| crystal | symmetry | system | functional | remark | result |
|---|---|---|---|---|---|
| Os(0001) on AlN(11−20) (wurtzite structure) | - | - | ML-r2SCAN+rVV10 with HSE06 band edges | - | electron barrier 3.16 eV |
| Pb(100)/single-layer GaS | - | - | ML-r2SCAN+rVV10 with HSE06 band edges | this method failed a lab check | electron barrier 0.48 eV |
| Hf(0001)/single-layer ZrNCl | - | - | ML-r2SCAN+rVV10 with HSE06 band edges | this method failed a lab check | electron barrier -0.25 eV |
| TaTe₄Br (2L) | - | - | ML-r2SCAN+rVV10 | this method failed a lab check | work of separation 0.300 J/m² |
| Li2IrZr3 | P63/mmc | (10-11) surface | ML-DFT (r2SCAN) | - | work function 3.24 eV |
| Au2SiSe3 | P21/c | interstitial H | ML-r2SCAN+rVV10 with HSE06 band edges | further charges may be stable | transition level above valence band (+1/0) 0.92 eV |
| La₂RhSe | Cmcm, #63 | neutral missing La atom (v_La), La-rich chemical potentials | ML-r2SCAN+rVV10 | - | formation energy 3.01 eV |
| La₂MgRuAu₄ | I4̄m2, #119 | - | ML-DFT (r2SCAN) | - | estimated band gap 0.00 eV |
| film of NiP on 6H-SiC(0001̄) | - | - | ML-r2SCAN with HSE06 band edges | this method failed a lab check | electron barrier 1.02 eV |
| amorphous As45Ag12Zn19S24 | - | - | ML-r2SCAN+rVV10 | a learned potential made the glass | density 5.01 g/cm³ |
| NaSiGaO4 | Pc | - | ML-DFT (r2SCAN) | - | electronic permittivity by r2SCAN 2.51 |
| CuLa2AsO6 | C2/c | - | ML-DFT (r2SCAN) | - | estimated band gap 1.62 eV |